# ML estimates for materials that may not exist (not first-principles results)

compound & space group & case & functional & remark & result \\
\hline
Lu₄Ag₃Na₃Se₉ & P2₁/m, #11 & - & ML-HSE06 & - & low-frequency dielectric constant 15.2 \\
Ge0.90625Sn0.09375/ZnS0.5625Te0.4375 on Si0.25Ge0.75(110) & - & - & ML-HSE06 with spin–orbit coupling & this method failed a lab check & ΔEv (Ge₀.₉₀₆₂₅Sn₀.₀₉₃₇₅ relative to ZnS₀.₅₆₂₅Te₀.₄₃₇₅) 1.37 eV \\
cubic LiCl(100) covered by cubic TiN(100) & - & - & ML-r2SCAN+rVV10 with HSE06 band edges & this method failed a lab check & Schottky barrier height for electrons 2.90 eV \\
germanium(IV) sulfide (GeS₂) & I-42d, #122 & P(S) defect & ML-r2SCAN with HSE06 band edges & further charges may be stable & (-1/0) CTL above the VBM 1.91 eV \\
SrCa2(TeO3)3 & P21 & - & ML-r²SCAN & - & conduction-band effective mass 3.0 m₀ \\
a-Zr₇₄Al₆B₂₀ (at.%) & - & - & ML-r²SCAN & a learned potential made the glass & per-atom formation energy -0.14 eV/atom \\
TaNi gate on a-HfSiO₄ & - & - & ML-r²SCAN & a learned potential made the glass & work of separation W_sep without relaxation 1.72 J/m2 \\
Nb₄MgLi₂O₈ & R-3m, #166 & - & ML-r²SCAN & - & compression modulus 173 GPa \\
HfAgLa₃S₇ & P6₃, #173 & - & ML-HSE06 & - & high-frequency dielectric constant ε∞ 6.66 \\
interface between Co(0001) and IrO₂(100) & - & - & ML-r2SCAN+rVV10 & this method failed a lab check & interfacial cleavage energy 3.29 J/m2 \\
Mn₂Eu₂BaO₇ & Cmcm, #63 & - & ML-r2SCAN+U & - & compression modulus 146 GPa \\
CoSbSe & Pbca, #61 & - & ML-HSE06 & - & estimated E_gap 1.01 eV \\
Pd₄Se & P-42₁c, #114 & - & ML-r²SCAN & - & mean linear CTE at room temperature 14.5 10⁻⁶/K \\
GaTi₂ScO₇ & R-3c, #167 & - & ML-r²SCAN & - & conduction-band effective mass 2.9 m₀ \\
La2UTc2Au & P-6m2 & - & ML-r²SCAN & - & room-temperature resistivity 87 micro-ohm cm \\
Ti₅Sn₃ in contact with Si(001), with interfacial Te & - & - & ML-r2SCAN with HSE06 band edges & this method failed a lab check & Schottky barrier height for electrons 0.29 eV \\
MgGa₂ in contact with 6H-SiC(000-1) & - & - & ML-r2SCAN with HSE06 band edges & this method failed a lab check & Schottky barrier height for electrons 1.52 eV \\
NiCrP₂O₈ & P3₁21, #152 & - & ML-r2SCAN+U & - & modulus of rigidity (G) 63 GPa \\
BaGeSe(001) & P2₁/m, #11 & - & ML-r2SCAN+rVV10 & - & surface energy 0.43 J/m2 \\
Na3SbO & Cm & N on O's site & ML-r2SCAN with HSE06 band edges & further charges may be stable & (-1/0) CTL above the VBM 0.88 eV \\
hexagonal Si₃N₄(10-10) covered by cubic Nb₃Ge(111) & - & - & ML-r2SCAN+rVV10 with HSE06 band edges & this method failed a lab check & Schottky barrier height for electrons 3.33 eV \\
amorphous Ta0.7La0.3O1.6N0.4 on InAs & - & - & ML-r2SCAN with hybrid band edges & a learned potential made the glass; this method failed a lab check & ΔEc (Ta₀.₇La₀.₃O₁.₆N₀.₄ relative to InAs) 2.49 eV \\
Rb₂Te₅ & C2/m, #12 & - & ML-r²SCAN & - & estimated E_gap 0.59 eV \\
Sc₃O₂F₅ & P-1, #2 & - & ML-PBE0 & - & estimated E_gap 7.55 eV \\
CH6N5NaO3 & C2/c & O vacancy, in the growth that favours it most & ML-r2SCAN with HSE06 band edges & further charges may be stable & midgap formation energy 1.49 eV \\
FeNi₄S₄(101) & I-42m, #121 & - & ML-RPBE & - & H adsorption energy (RPBE) 0.17 eV \\
Cd₂Cl₃F & C2/m, #12 & v(F) defect & ML-HSE06 & further charges may be stable & (0/+1) CTL above the VBM 3.82 eV \\
InRhTi(201) & P4/mmm, #123 & - & ML-r²SCAN & - & work function 4.18 eV \\
zinc trifluoromethanesulfonate (ZnC₂S₂O₆F₆) & R-3, #148 & - & ML-r²SCAN & - & conduction-band effective mass 0.90 m₀ \\
amorphous Hf63Sc37 oxide & - & - & ML-r2SCAN with HSE06's shift & a learned potential made the glass; this method failed a lab check & estimated optical band gap (Tauc) 5.44 eV \\
amorphous Al44Si35Hf21 oxide & - & - & ML-r2SCAN+rVV10 & a learned potential made the glass & per-atom formation energy -3.21 eV/atom \\
BaCa3(O2)4 & P2/c & - & ML-r²SCAN & - & compression modulus 91 GPa \\